Learned estimates of DFT results for real and hypothetical materials (not calculations)

[ML-r2SCAN+U] Ti₈Nb₄FeTeO₂₄ in P4mm, at 300 K: phonon frequency below which 50% of the heat is carried = 63 cm-1
[ML-r2SCAN+rVV10] Sb₃F₈ in P2₁/c, at 300 K: phonon frequency below which 50% of the heat is carried = 30 cm-1
[ML-r²SCAN] SrCaPt4S6 in Cmc21, at 300 K: phonon frequency below which 50% of the heat is carried = 39 cm-1
[ML-r2SCAN+U] SrBMoO6 in P1, at 300 K: phonon frequency below which 50% of the heat is carried = 52 cm-1
[ML-r²SCAN] Ca2LuRuO6 in P21/c, at 300 K: phonon frequency below which 50% of the heat is carried = 63 cm-1
[ML-r2SCAN+rVV10] Tl₁₅Si₃Ge₂Te₁₅ in P1̄, at 300 K: phonon frequency below which 50% of the heat is carried = 17 cm-1
[ML-r²SCAN] Na₂SrSnS₄ in R3c, at 300 K: phonon frequency below which 50% of the heat is carried = 38 cm-1
[ML-r²SCAN] Co₃MnTe₄ in P4̄3m, at 300 K: phonon frequency below which 50% of the heat is carried = 32 cm-1
[ML-r²SCAN] AuCoHgS₃ in Cmcm, at 300 K: phonon frequency below which 50% of the heat is carried = 65 cm-1
[ML-r²SCAN] DyHoErYO₆ in Ibca, at 300 K: phonon frequency below which 50% of the heat is carried = 49 cm-1
[ML-r²SCAN] AlGa₂P₃ in Cmc2₁, at 300 K: phonon frequency below which 50% of the heat is carried = 55 cm-1
[ML-r²SCAN] La₃Nb₂As₉O₃₂ in P2₁2₁2₁, at 300 K: phonon frequency below which 50% of the heat is carried = 37 cm-1
[ML-r2SCAN+rVV10] K₂AgInP₂ in Ibam, at 300 K: phonon frequency below which 50% of the heat is carried = 34 cm-1
[ML-r²SCAN] Cs₅AgO₂Te in P4/mmm, at 300 K: phonon frequency below which 50% of the heat is carried = 26 cm-1
[ML-r2SCAN+rVV10] Sr₂LaAlTe₅ in Cmc2₁, at 300 K: phonon frequency below which 50% of the heat is carried = 34 cm-1
[ML-r²SCAN] NiCo₂O₆ in P321, at 300 K: phonon frequency below which 50% of the heat is carried = 106 cm-1